Predictions of a model fitted to DFT for real and hypothetical materials (not simulated directly):

With ML-r²SCAN, we obtain for Ca$_{2}$AuAs [Fm$\bar{3}$m] an average lattice thermal conductivity κ$_{L}$ at 300 K without isotope scattering (Boltzmann transport equation, r2SCAN) of 1.32 W/m·K.

With ML-r2SCAN+rVV10, we obtain for Sr4Sc4AgAs2AuTe6Se6 [Pm, no. 6] an average lattice thermal conductivity κ$_{L}$ at 300 K without isotope scattering (Boltzmann transport equation, r2SCAN) of 0.87 W/m·K.

With ML-r²SCAN, we obtain for Ba$_{5}$Re$_{3}$Se$_{15}$Cl [P6$_{3}$cm] (absolute temperature 300 K) an isotopically pure lattice thermal conductivity of 0.42 W/m·K.

With ML-r²SCAN, we obtain for NdLaWO6 (neodymium lanthanum tungsten oxide) [Pna21] (temperature: 300) an average lattice thermal conductivity κ$_{L}$ at 300 K without isotope scattering (Boltzmann transport equation, r2SCAN) of 2.89 W/m·K.

Calculations on Mo$_{3}$SBr$_{3}$ [P2$_{1}$] (absolute temperature 300 K) with ML-r²SCAN yield an isotopically pure lattice thermal conductivity of 1.39 W/m·K.

Calculations on Al2SiTe [I-42d] with ML-r2SCAN+rVV10 yield an average lattice thermal conductivity κ$_{L}$ at 300 K without isotope scattering (Boltzmann transport equation, r2SCAN) of 17.4 W/m·K.

With ML-r2SCAN+rVV10, we obtain for Sc$_{2}$TeSe$_{2}$ [Immm] (absolute temperature 300 K) an isotopically pure lattice thermal conductivity of 6.4 W/m·K.

With ML-r2SCAN+rVV10, we obtain for Al$_{2}$SnTe [I$\bar{4}$2d] an average lattice thermal conductivity κ$_{L}$ at 300 K without isotope scattering (Boltzmann transport equation, r2SCAN) of 18.5 W/m·K.

Calculations on Mg$_{2}$Si$_{3}$O$_{8}$ [P4/mbm] (temperature: 300) with ML-r²SCAN yield an average lattice thermal conductivity κ$_{L}$ at 300 K without isotope scattering (Boltzmann transport equation, r2SCAN) of 10.6 W/m·K.

Calculations on AgYSe$_{2}$ [R$\bar{3}$m] (absolute temperature 300 K) with ML-r2SCAN+rVV10 yield an isotopically pure lattice thermal conductivity of 1.07 W/m·K.

With ML-r²SCAN, we obtain for LuCuB5O10 [Ibam] (at 300 K) an isotopically pure lattice thermal conductivity of 5.0 W/m·K.

Calculations on BiScTl$_{2}$O$_{6}$ [R3] (absolute temperature 300 K) with ML-r²SCAN yield an isotopically pure lattice thermal conductivity of 2.54 W/m·K.

Calculations on MgMnPt$_{2}$O$_{6}$ [P6$_{3}$mc] (absolute temperature 300 K) with ML-r2SCAN+U yield an isotopically pure lattice thermal conductivity of 20.5 W/m·K.

Calculations on BaMg$_{3}$O$_{4}$ [Pmn2$_{1}$] (absolute temperature 300 K) with ML-r²SCAN yield an isotopically pure lattice thermal conductivity of 6.1 W/m·K.

Calculations on MgGa$_{2}$O$_{4}$ [Fd$\bar{3}$m] (temperature: 300) with ML-r²SCAN yield an average lattice thermal conductivity κ$_{L}$ at 300 K without isotope scattering (Boltzmann transport equation, r2SCAN) of 23.8 W/m·K.

Calculations on BaPdTe [I4$_{1}$md] (absolute temperature 300 K) with ML-r2SCAN+rVV10 yield an isotopically pure lattice thermal conductivity of 1.43 W/m·K.